Predictions of a model fitted to DFT for known or invented materials:

Formula; Space group; Theory; Result
La3Zn3Ge2SbO14; P321; ML-HSE06; electronic permittivity 3.54
Na₃Sc₃Al₃PO₁₂; P2₁; ML-HSE06; electronic permittivity 2.99
ZnBe₄S₅; P2₁; ML-r²SCAN; electronic permittivity by r2SCAN 5.00
LiCuVF₆; P321; ML-HSE06, on the structure from r²SCAN+U; electronic permittivity 2.76
Li4CaCr3O12; I-42d; ML-r²SCANh; electronic permittivity 3.20
NaBeAsO₄; P1̄; ML-HSE06; electronic permittivity 2.58
FeVSi₂O₆; P2₁/c; ML-HSE06; electronic permittivity 3.32
Sr₂Cd₃Cu₃Ni₂O₁₀; R3̄; ML-HSE06; electronic permittivity 4.82
Bi₂CuAlS₅; P2₁/m; ML-HSE06; electronic permittivity 8.7
Ca₇MgBe₄F₂₄; Imm2; ML-r²SCAN; electronic permittivity 2.10
Mg₂TaVO₆; P2₁/m; ML-HSE06; electronic permittivity 4.31
Ce₃CuSiS₇; P6₃; ML-r²SCAN; electronic permittivity by r2SCAN 6.73
C12H8FeN10; C2/m; ML-r²SCAN; electronic permittivity by r2SCAN 3.18
Y2(CN2)3; R-3c; ML-r²SCAN; electronic permittivity 3.47
BaNiSi2O6; C2/c; ML-HSE06, on the structure from r²SCAN+U; electronic permittivity 3.07
SrMg₄F₁₀; P2/m; ML-r²SCAN0; electronic permittivity 1.95
HgBeTeS; R3m; ML-HSE06; electronic permittivity 7.86
Ca3LaRhO6; R-3c; ML-HSE06; electronic permittivity 4.26
BiSeI; P3m1; ML-r²SCAN; electronic permittivity by r2SCAN 9.3
SrHfTe₂PtSe₉; P2/m; ML-r²SCAN and r²SCAN+rVV10; electronic permittivity 12.8
ZnAl2Se3Te; P1; ML-HSE06; electronic permittivity 6.02
Na₄Gd₂O₅; Pnna; ML-HSE06; electronic permittivity 3.12
Rb₂NaDyCl₆; C2/c; ML-HSE06; electronic permittivity 2.52
Ru2Rh2SeS7; C2/m; ML-r²SCANh; electronic permittivity 14.2
CsAuP; Cmce; ML-HSE06; electronic permittivity 6.44
CaCr₂O₄ (calcium chromite); Pmma; ML-HSE06; electronic permittivity 4.21
Hf₅Ti₁₀Sn₄PdO₄₀; R3c; ML-PBEsol+U; electronic permittivity 6.21
Zn₆Sc₅N₉; R3̄m; ML-HSE06; electronic permittivity 7.26
TeWO₆; P2/c; ML-r²SCAN; electronic permittivity by r2SCAN 4.90
HgBeO₂; P4₁2₁2; ML-HSE06; electronic permittivity 4.36
BaV₂O₆ (barium metavanadate); P3̄1m; ML-HSE06; electronic permittivity 5.00
wurtzite-stannite Ag₂ZnGeS₄; -; ML-HSE06; electronic permittivity 5.74